# Estimates from a network trained on simulations for known or invented materials (not calculations)

Q: What does ML-r2SCAN+rVV10 give for ordered ZnTe0.75S0.25 [No. 215]?
A: The direction-averaged phonon thermal conductivity of the isotopically pure crystal at 300 K from the Boltzmann transport equation with r2SCAN is 11.7 W/mK.

Q: What does ML-r2SCAN give for Mo2O5Cl2 [No. 36] (at 300 K)?
A: The monoisotopic lattice thermal conductivity is 1.96 W/mK.

Task: estimate the ML-r2SCAN+U result for Ni5Mg9CaO18 [No. 33] (at 300 K).
Answer: monoisotopic lattice thermal conductivity 7.3 W/mK

Task: estimate the ML-r2SCAN result for Zr3N4 (trizirconium tetranitride) [No. 220] (at 300 K).
Answer: monoisotopic lattice thermal conductivity 8.1 W/mK

Task: estimate the ML-r2SCAN result for SrTiO3 [Pnma] (at 300 K).
Answer: monoisotopic lattice thermal conductivity 3.3 W/mK

Q: What does ML-r2SCAN give for Rb3Li6BeP5 [C2/m] (at 300 K)?
A: The monoisotopic lattice thermal conductivity is 1.65 W/mK.

Q: What does ML-r2SCAN+rVV10 give for K2CeMgS4 [P2/m] (at 300 K)?
A: The monoisotopic lattice thermal conductivity is 2.75 W/mK.

Task: estimate the ML-r2SCAN+U+rVV10 result for MnSrRbCl5 [No. 15] (at 300 K).
Answer: monoisotopic lattice thermal conductivity 0.55 W/mK

Q: What does ML-r2SCAN+rVV10 give for ordered Mg0.4Cd0.6Te0.2Se0.8 [No. 119]?
A: The direction-averaged phonon thermal conductivity of the isotopically pure crystal at 300 K from the Boltzmann transport equation with r2SCAN is 3.7 W/mK.

Task: estimate the ML-r2SCAN result for Al4Si33C36 [No. 1].
Answer: direction-averaged phonon thermal conductivity of the isotopically pure crystal at 300 K from the Boltzmann transport equation with r2SCAN 220 W/mK

Q: What does ML-r2SCAN give for half-Heusler PbNiHf (at 300 K)?
A: The monoisotopic lattice thermal conductivity is 15.6 W/mK.

Task: estimate the ML-r2SCAN result for Fe3BO6 [No. 148] (at 300 K).
Answer: monoisotopic lattice thermal conductivity 8.0 W/mK

Q: What does ML-r2SCAN give for Mg2AgBO4 [No. 121] (at 300 K)?
A: The monoisotopic lattice thermal conductivity is 9.7 W/mK.

Task: estimate the ML-r2SCAN+rVV10 result for ordered In2Se2.625S0.375 [No. 29].
Answer: direction-averaged phonon thermal conductivity of the isotopically pure crystal at 300 K from the Boltzmann transport equation with r2SCAN 0.88 W/mK

Q: What does ML-r2SCAN give for K2Te2O5 (potassium pyrotellurite) [No. 14] (at 300 K)?
A: The monoisotopic lattice thermal conductivity is 0.95 W/mK.

Task: estimate the ML-r2SCAN+U result for MoZn2TeO8 [Cmmm] (at 300 K).
Answer: monoisotopic lattice thermal conductivity 5.2 W/mK

Q: What does ML-r2SCAN give for Mg4SiC7N2 [Pm-3n] (at 300 K)?
A: The monoisotopic lattice thermal conductivity is 12.6 W/mK.

Task: estimate the ML-r2SCAN result for Al6TeO12 [No. 2] (at 300 K).
Answer: monoisotopic lattice thermal conductivity 16.3 W/mK

Q: What does ML-r2SCAN+rVV10 give for CuCdMgNaS4 [No. 150] (temperature: 300)?
A: The direction-averaged phonon thermal conductivity of the isotopically pure crystal at 300 K from the Boltzmann transport equation with r2SCAN is 1.81 W/mK.

Task: estimate the ML-r2SCAN result for RuLa2NaO6 [No. 14] (at 300 K).
Answer: monoisotopic lattice thermal conductivity 2.97 W/mK

Task: estimate the ML-r2SCAN result for BeS (beryllium sulphide) [No. 186] (temperature: 300).
Answer: direction-averaged phonon thermal conductivity of the isotopically pure crystal at 300 K from the Boltzmann transport equation with r2SCAN 145 W/mK

Q: What does ML-r2SCAN+D4 give for Al3Te10Rh3 [No. 51]?
A: The direction-averaged phonon thermal conductivity of the isotopically pure crystal at 300 K from the Boltzmann transport equation with r2SCAN is 6.2 W/mK.

Q: What does ML-r2SCAN+rVV10 give for Al2SnCl8 (tin(II) tetrachloroaluminate) [No. 15] (at 300 K)?
A: The monoisotopic lattice thermal conductivity is 0.42 W/mK.

Q: What does ML-r2SCAN give for YMg2Mn2V3S10 [P63/mcm] (at 300 K)?
A: The monoisotopic lattice thermal conductivity is 2.75 W/mK.

Task: estimate the ML-r2SCAN+rVV10 result for ZrP7Se7S2N7 [R-3c] (at 300 K).
Answer: monoisotopic lattice thermal conductivity 1.70 W/mK

Task: estimate the ML-r2SCAN result for ordered Cs1.5K0.5LiPO4 [No. 11].
Answer: direction-averaged phonon thermal conductivity of the isotopically pure crystal at 300 K from the Boltzmann transport equation with r2SCAN 0.78 W/mK

Task: estimate the ML-r2SCAN+rVV10 result for DyH2I [R-3m] (temperature: 300).
Answer: direction-averaged phonon thermal conductivity of the isotopically pure crystal at 300 K from the Boltzmann transport equation with r2SCAN 7.2 W/mK

Q: What does ML-r2SCAN give for Mn2InAgSeS3 [Fmm2] (at 300 K)?
A: The monoisotopic lattice thermal conductivity is 1.44 W/mK.

Q: What does ML-r2SCAN give for ordered NaMg0.5Zn0.5P [No. 33] (at 300 K)?
A: The monoisotopic lattice thermal conductivity is 1.90 W/mK.

Q: What does ML-r2SCAN give for YRbO2 [No. 166]?
A: The direction-averaged phonon thermal conductivity of the isotopically pure crystal at 300 K from the Boltzmann transport equation with r2SCAN is 8.0 W/mK.

Task: estimate the ML-r2SCAN result for half-Heusler SnPdZr.
Answer: direction-averaged phonon thermal conductivity of the isotopically pure crystal at 300 K from the Boltzmann transport equation with r2SCAN 16.3 W/mK

Task: estimate the ML-r2SCAN+rVV10 result for ZnAg2SiTe4 [No. 82].
Answer: direction-averaged phonon thermal conductivity of the isotopically pure crystal at 300 K from the Boltzmann transport equation with r2SCAN 1.09 W/mK